ZnTe/Al0.4375Ga0.5625Sb on In0.75Al0.25As(001) by ML-HSE06 + spin-orbit coupling (remark: this method failed a lab check) -> Ec(Al0.4375Ga0.5625Sb) - Ec(ZnTe) -0.3 eV
MgTe0.0625S0.9375/Ge0.34375Si0.65625 interface grown on GaAs(001) by ML-HSE06 + spin-orbit coupling (remark: this method failed a lab check) -> Ec(Si0.65625Ge0.34375) - Ec(MgS0.9375Te0.0625) -0.7 eV
In0.625Al0.375As/In0.25Al0.75As on GaAs0.375Sb0.625(001) by ML-HSE06 + spin-orbit coupling (remark: this method failed a lab check) -> Ec(In0.25Al0.75As) - Ec(In0.625Al0.375As) 0.5 eV
Zn0.3125Mg0.6875S0.625Se0.375/Ga0.4375In0.5625P interface grown on GaP(110) by ML-HSE06 + spin-orbit coupling (remark: this method failed a lab check) -> Ec(In0.5625Ga0.4375P) - Ec(Zn0.3125Mg0.6875S0.625Se0.375) -0.2 eV